Estimates for ideal, clean interfaces

Within ML-predicted r²SCAN+rVV10, the AlInP2(100) [zincblende (110)]/BaSnO3(110) interface is found to have a work of separation of 1.99 J/m2.